- Rh₄Zn₃Si (#139): ML-r²SCAN resistivity times mean free path along best axis 11.2 ×10⁻¹⁶ Ω m²